# Estimates from a network trained on simulations for known or invented materials (not first-principles results)

Formula  Symmetry  System  Method  E_vac − E_VBM [eV]
monoclinic ordered Mg0.5Zn0.5Sb2  P21/c, #14  (11-2) face, from the bulk band edges  ML-DFT (r2SCAN)  4.73
tetragonal zirconium palladium bismuth antimonide Zr3Pd4Bi2Sb2  I-42m, #121  (101) face, from the bulk band edges  ML-DFT (r2SCAN)  4.34